{"compound": "Rb7Ca3MgTl3F21", "space_group": "P-1, no. 2", "method": "ML-DFT (r2SCAN)", "E_form [eV/atom]": -3.11}